Approximate values from a learned model for materials that may not exist (not simulated directly).

When the (11-1) surface of ZrCo4Si2 [Cm] is calculated with ML-r2SCAN meta-GGA, the work function φ is 4.05 eV.